# Learned estimates of DFT results for real and hypothetical materials (not first-principles results)

At the ML-HSE06 level, triclinic BaAg2SiSeS3 (P1, triclinic) shows an estimated energy band gap of 1.68 eV.
At the ML-DD-r2SCANH level, trigonal Gd6H10C11N12O10 (P-3m1, trigonal) shows an estimated energy band gap of 7.06 eV.
According to ML-HSE06, Cs5Ge4Bi2Pb (P21/c) has an estimated energy band gap of 1.38 eV.
According to ML-HSE06, orthorhombic Ba4ZrTiSe4S4 (Cmmm, orthorhombic) has an estimated energy band gap of 0.92 eV.
At the ML-HSE06 level, Ag7Te2S2 (P-1) shows an estimated energy band gap of 0.00 eV.
At the ML-HSE06 level, Cu4Ag2Sn3Ge3Se12 (P-1) shows an estimated energy band gap of 1.30 eV.
At the ML-HSE06 level, monoclinic Y6Sn3TeS2 (C2/m, monoclinic) shows an estimated energy band gap of 0.00 eV.
According to ML-HSE06, trigonal GeS2 (P3121, trigonal) has an estimated energy band gap of 3.39 eV.
At the ML-DD-r2SCANH with spin-orbit coupling level, Rb2Pd2S3 (Fmmm) shows an estimated energy band gap of 2.54 eV.
At the ML-HSE06 level, tetragonal AlAg5Pd2F18 (I4/mmm, tetragonal) shows an estimated energy band gap of 0.00 eV.
At the ML-HSE06 level, tetragonal CsNaBa2Hf2Ta2O12 (P-4m2, tetragonal) shows an estimated energy band gap of 4.08 eV.
At the ML-HSE06 level, orthorhombic Cd2LaAsS2 (Pmn21, orthorhombic) shows an estimated energy band gap of 1.50 eV.
According to ML-HSE06+D3, marrite (AgPbAsS3) has an estimated energy band gap of 2.20 eV.
According to ML-HSE06, rhombohedral Sn3MgS8 (R-3m, rhombohedral) has an estimated energy band gap of 0.65 eV.
According to ML-HSE06, orthorhombic C14H18ClNO3 (Ima2, orthorhombic) has an estimated energy band gap of 4.35 eV.
At the ML-HSE06 level, monoclinic La2FCl5 (Cm, monoclinic) shows an estimated energy band gap of 5.98 eV.
At the ML-HSE06 level, triclinic C10H8BrCuN2S (P-1, triclinic) shows an estimated energy band gap of 2.32 eV.
According to ML-HSE06, rhombohedral Fe2TeRu2S7 (R3, rhombohedral) has an estimated energy band gap of 1.34 eV.
At the ML-HSE06 level, monoclinic CsCoScF6 (C2/m, monoclinic) shows an estimated energy band gap of 5.00 eV.
At the ML-HSE06 level, K2InGaS4 (C2/c) shows an estimated energy band gap of 3.22 eV.
At the ML-HSE06 level, monoclinic GeNbSe4 (P2/m, monoclinic) shows an estimated energy band gap of 0.00 eV.
At the ML-HSE06 level, monoclinic CaTeSe3 (C2/m, monoclinic) shows an estimated energy band gap of 1.01 eV.
At the ML-HSE06 level, triclinic SrHfIn3Ag6Rh2 (P1, triclinic) shows an estimated energy band gap of 0.00 eV.
According to ML-HSE06, triclinic LaZn2InSb (P1, triclinic) has an estimated energy band gap of 0.00 eV.